Estimates, from a fitted model

Columns: ML-estimated Young's modulus [GPa]; ML-estimated thermal conductivity [W m⁻¹ K⁻¹]; ML-estimated formation enthalpy per atom [eV atom⁻¹]
FeNb₂Ta: 214 19 -0.08
V₁₂MnSi₁₂: 277 8 -0.53
HfMgN₂: 362 11 -1.69
Cs₂ZrH₆O₆ (space group R3̄, No. 148): 33.9 0.9 -1.79
Ta₀.₅Gd₀.₅C₀.₉₉: 304 19 -0.65
NiBiSeO (space group P4/nmm, No. 129): 84 2.8 -0.71
Fe3.71C0.29N0.86: 165 8.0 -0.02
Ta4In20Se: 77 7.4 -0.08
Ga₃Li₃H₁₆N₂: 21.7 2.3 -0.18
Hf₀.₇₈Nb₀.₂₂B₂: 542 80 -1.03
Ga₀.₆₇Co₀.₃₃N: 217 16 -0.39
CoTi₃C₂: 267 20 -0.74
Mg₃Bi₁.₈P₀.₂: 38.7 1.2 -0.36
Ni₂CdZr₂Te₇: 52 1.1 -0.66
Ti₆Zr₄Te₇N₃: 108 4.8 -1.21
Pt₃Ni₂Lu: 217 30 -0.56
Lu₂B₅: 304 41 -0.72
CNb₀.₀₄Ti₀.₉₆: 462 40 -0.97
PtSi2: 188 30 -0.44
Ga₃LiH₁₁O: 16.4 2.1 -0.24
Pd₃Cr₂Hf₂: 140 5.6 -0.45
HfMnNi2Sb2: 137 4.3 -0.52
Ta2MnC: 301 23 -0.43
Zn3Bi2 (space group P-3m1): 38.0 1.9 -0.02